Learned estimates of DFT results for materials that may not exist (not first-principles results):

- Rh4PtGa4Sc4Ca in P4mm, no. 99: ML-r2SCAN meta-GGA resistivity × MFP, worst axis 42.3 ×10⁻¹⁶ Ω m²
- LaYCu3 in Cmcm: ML-r2SCAN meta-GGA resistivity × MFP, worst axis 21.8 ×10⁻¹⁶ Ω m²